Formula & Space group & Functional & Result \\
\hline
Ba7InSe5 & Cmcm & ML-r2SCAN+rVV10 & universal anisotropy index 0.55 \\
hexagonal potassium barium silicide (K$_3$BaSi$_8$) & P6/mmm, #191 & ML-r2SCAN meta-GGA & interband ε2 (0.5 eV) 20.1 \\